Approximate values from a learned model for known or invented materials (not calculations).

Task: estimate the ML-r²SCAN result for RaCu₅ZnP₂ [P4/mmm, tetragonal].
Answer: absorption of a small sphere in water (700 to 1350 nm) 8.05 μm²/μm³

Q: What does ML-r²SCAN give for La₂IrPtGa [P4/nmm, tetragonal]?
A: The absorption of a small sphere in water (700 to 1350 nm) is 6.21 μm²/μm³.

Task: estimate the ML-r²SCAN result for Ir₂GeTe [P2₁/m, monoclinic].
Answer: absorption of a small sphere in water (700 to 1350 nm) 5.01 μm²/μm³

Task: estimate the ML-r²SCAN result for Mg₆BeAl₅ [Fmmm, orthorhombic].
Answer: absorption of a small sphere in water (700 to 1350 nm) 2.12 μm²/μm³